# Learned estimates of DFT results for known or invented materials (not simulated directly)

| Formula | Space group | Method | Estimated minimum direct energy gap [eV] |
|---|---|---|---|
| tetragonal Cd$_{2}$Ga$_{4}$Ge$_{4}$TeN$_{10}$ | I4/mmm, no. 139 | ML-r²SCAN | 1.02 |
| hexagonal Cs$_{3}$Ba$_{4}$(CS$_{3}$)$_{3}$F$_{5}$ | P6$_{3}$mc, no. 186 | ML-r²SCAN | 3.23 |
| Mg2Ge3O8 | Pmn21 | ML-HSE06 | 4.74 |
| triclinic MoAs$_{2}$Au$_{2}$O$_{8}$ | P$\bar{1}$, no. 2 | ML-r2SCAN+rVV10 | 0.78 |
| K21LaAl7As15P | P21/c | ML-HSEsol | 1.30 |
| tetragonal SnMnCl$_{6}$ | P$\bar{4}$m2, no. 115 | ML-HSE06 | 3.03 |
| monoclinic SrAl$_{2}$Br$_{8}$ | P2/c, no. 13 | ML-r2SCAN+rVV10 | 4.88 |
| cubic HfAg$_{3}$AuSe$_{4}$ | I4$_{1}$32, no. 214 | ML-HSE06 | 1.80 |